Values estimated by a neural network for known or invented materials (not calculations):

compound  functional  work of adhesion W$_{adh}$ for rigid separation [J/m2]
monolayer Bi2Te3 on As(0001)  ML-r2SCAN+rVV10  0.3